Learned estimates of DFT results for materials that may not exist (not first-principles results):

Ga(010) on KCl(110) (rock salt structure) by ML-r²SCAN+rVV10 (remark: this method failed a lab check) -> work of separation 0.31 J/m²
film of CoAl(110) on Ti2N(110) by ML-r²SCAN+rVV10 (remark: this method failed a lab check) -> work of separation 3.21 J/m²
film of CoAl(110) on LaScO3(010) by ML-r²SCAN+rVV10 (remark: this method failed a lab check) -> work of separation 1.44 J/m²
film of Ru(0001) on CoSi(001) by ML-r²SCAN+rVV10 (remark: this method failed a lab check) -> work of separation 4.39 J/m²
W(110) on V-ended VB2(0001) (aluminium diboride structure) by ML-r²SCAN+rVV10 (remark: this method failed a lab check) -> work of separation 6.18 J/m²
film of V(110) on AlPO4(10−12) by ML-r²SCAN+rVV10 (remark: this method failed a lab check) -> work of separation 1.77 J/m²
Pt(111) on OsB2(110) (ruthenium diboride structure) by ML-r²SCAN+rVV10 (remark: this method failed a lab check) -> work of separation 4.14 J/m²
film of Co(0001) on Ni2Si(100) by ML-r²SCAN+rVV10 (remark: this method failed a lab check) -> work of separation 3.84 J/m²
film of W(110) on ScB2(10−11) by ML-r²SCAN+rVV10 (remark: this method failed a lab check) -> work of separation 4.17 J/m²
Al(001) on B-ended Ta2B(001) (CuAl2 structure) by ML-r²SCAN+rVV10 (remark: this method failed a lab check) -> work of separation 3.36 J/m²
Mo(110) on GaN(11−20) (wurtzite structure) by ML-r²SCAN+rVV10 (remark: this method failed a lab check) -> work of separation 2.87 J/m²
Pd(001) on TiSi2(010) (C54 structure) by ML-r²SCAN+rVV10 (remark: this method failed a lab check) -> work of separation 4.50 J/m²